Estimates, from a fitted model

# ML-estimated Debye temperature [K]; ML-estimated formation energy [eV/atom]; ML-estimated average atomic volume [Å³]; ML-estimated incompressibility [GPa]
IrSiSe | 390 -0.60 16.92 164
YAl1.2Ga0.8 | 380 -0.65 21.1 76
Te2Pt0.42Au0.58 | 180 -0.16 26.1 51
TeGeRu2 [Fm-3m] | 270 -0.17 16.65 144
Bi2Co | 200 0.08 22.6 78
LiKCr2O7 | 290 -1.9 14.82 23.6
CoFeMoAl0.7Ga0.3 | 440 -0.23 12.71 209
CoNbSi | 560 -0.70 13.44 220